{"compound": "Y2Be3HgPd10", "space_group": "I4/mmm", "method": "ML-DFT (r2SCAN)", "estimated band gap [eV]": 0.0}
{"compound": "LaZrN2", "space_group": "R-3m", "method": "ML-DFT-LDA", "shear modulus [GPa]": 125}
{"compound": "Cu2CdSnTe3S", "space_group": "Cm", "system": "P_Cd, at the chemical potential limit most favorable to the defect", "method": "ML-r2SCAN+rVV10 with HSE06 band edges", "remark": "further charges may be stable", "formation energy with Fermi level in mid gap [eV]": 1.6}
{"compound": "Sr7Os6O19", "space_group": "C2/m", "system": "(001) surface", "method": "ML-RPBE", "adsorption energy of O by RPBE [eV]": 1.7}
{"compound": "(101)-oriented Cs3KInBi2P7 surface", "space_group": "Ibam", "system": "from the bulk band edges", "method": "ML-hybrid DFT (HSE06)", "ionization energy [eV]": 3.8}
{"compound": "Ta2Ir2Au", "space_group": "P4/mbm", "method": "ML-DFT (r2SCAN)", "plasma frequency [eV]": 4.1}
{"compound": "(11-2)-oriented CaFeS2 surface", "space_group": "P-1", "system": "from the bulk band edges", "method": "ML-r2SCAN+U", "ionization energy [eV]": 4.5}
{"compound": "Pb2ZrTiO6(100) [perovskite (110)] covered by ZnTe(100)", "method": "ML-r2SCAN+rVV10", "remark": "this method failed a lab check", "work of separation [J/m²]": 0.9}
{"compound": "RuTi2Pd", "space_group": "R-3m", "method": "ML-hybrid DFT (HSE06)", "estimated band gap [eV]": 0.0}
{"compound": "NaTi2V3O8", "space_group": "R-3m", "method": "ML-r2SCAN+U", "bulk modulus [GPa]": 166}
{"compound": "CaH2", "space_group": "Pnma", "system": "La on Ca's site", "method": "ML-r2SCAN with HSE06 band edges", "remark": "further charges may be stable", "transition level above valence band (+1/0) [eV]": 3.7}
{"compound": "film of Co(0001) on Ti-terminated CaTiO3(010)", "method": "ML-r2SCAN+rVV10 with HSE06 band edges", "electron barrier [eV]": 0.5}
{"compound": "YSb(100)/CdO(100)", "method": "ML-r2SCAN+rVV10 with HSE06 band edges", "remark": "this method failed a lab check", "electron barrier [eV]": -0.9}
{"compound": "Ba4Bi2Se7", "space_group": "R-3m", "system": "neutral V_Se, at the Se-rich extreme", "method": "ML-DFT (r2SCAN)", "formation energy [eV]": 2.1}
{"compound": "(011)-oriented Na2Se surface", "space_group": "Pnma", "method": "ML-r2SCAN+rVV10", "surface energy [J/m²]": 0.4}
{"compound": "Na3ScIn2S6", "space_group": "C2/m", "system": "(310) surface, from the bulk band edges", "method": "ML-DFT (r2SCAN)", "ionization energy [eV]": 5.7}
{"compound": "SrAgRhCu", "space_group": "Amm2", "method": "ML-DFT (r2SCAN)", "shear modulus [GPa]": 29}
{"compound": "ThSi2P18Os4W2", "space_group": "P4/mmm", "method": "ML-GW (G₀W₀@r2SCAN)", "estimated band gap [eV]": 0.7}
{"compound": "K2Bi(IO3)5", "space_group": "Aem2", "system": "interstitial I, in the growth that favours it most", "method": "ML-r2SCAN with HSE06 band edges", "remark": "further charges may be stable", "formation energy with Fermi level in mid gap [eV]": 2.7}
{"compound": "PbSn0.25Ti0.75O3/LaAl0.25Sc0.75O3 on NdGaO3(001)", "method": "an ML model of a dielectric-dependent hybrid with spin–orbit coupling", "remark": "this method failed a lab check", "electron barrier from the first layer into the second [eV]": 2.9}
{"compound": "AlAs0.375P0.625–In0.25Ga0.75As0.125P0.875 heterointerface on GaAs(001)", "method": "ML-HSE06 with spin–orbit coupling", "remark": "this method failed a lab check", "hole barrier from the first layer into the second [eV]": -0.4}
{"compound": "Pd4Ru6PtAs6", "space_group": "Im-3m", "system": "(211) surface", "method": "ML-DFT (r2SCAN)", "work function [eV]": 4.7}
{"compound": "Cs2ReO3Cl3", "space_group": "Pnma", "method": "ML-r2SCAN+rVV10", "formation energy [eV per atom]": -1.9}
{"compound": "amorphous Y83La17 oxide", "method": "ML-r2SCAN with HSE06's shift", "remark": "a learned potential made the glass; this method failed a lab check", "estimated Tauc gap [eV]": 5.2}